Estimated by a model fitted to DFT

| formula | functional | remark | work of separation [J m-2] |
|---|---|---|---|
| Fd-3m Ge(110)/R-3m LaCuO2(01-12) interface | ML-r2SCAN+rVV10 | - | 0.9 |
| Fm-3m ScB12(111)/Fm-3m PrH2(111) interface | ML-r2SCAN+rVV10 | - | 3.11 |
| I4/mmm SrGa4(112)/F-43m YNiSb(110) interface | ML-r2SCAN+rVV10 | this method failed a lab check: work of separation | 1.64 |
| Pm-3m PrB6(111)/P312 SrGeTeO6(0001) interface | ML-r2SCAN+rVV10 | this method failed a lab check: work of separation | 0.64 |